{"compound": "trigonal La₂O₃(0001)/tetragonal CuGaSe₂(110)", "method": "ML-r2SCAN+rVV10 with HSE06 band edges", "VBM of La₂O₃ relative to CuGaSe₂ [eV]": -2.17}
{"compound": "I41/a CaWO4(001) on F-43m BeS(100)", "method": "ML-r2SCAN+rVV10 with HSE06 band edges", "VBM of CaWO₄ relative to BeS [eV]": -3.20}
{"compound": "Fm-3m CaF2(110) on C2/m Lu2Si2O7(010)", "method": "ML-r2SCAN+rVV10 with HSE06 band edges", "VBM of CaF₂ relative to Lu₂Si₂O₇ [eV]": -2.71}
{"compound": "tetragonal Zn₃P₂(001)/pyrite-type RuSe₂(100)", "method": "ML-r2SCAN+rVV10 with HSE06 band edges", "VBM of Zn₃P₂ relative to RuSe₂ [eV]": 1.00}